Output of a DFT surrogate for possibly hypothetical materials

We ran ML-DFT-r2SCAN on a (103)-oriented surface of orthorhombic MoNi4Pt3 intermetallic (Immm) and found that its E_surf is 2.15 J/m2. When the (201) surface of LiCd2GaRh2O7 (Pnma) is calculated with ML-DFT-r2SCAN, the E_surf is 1.39 J/m2.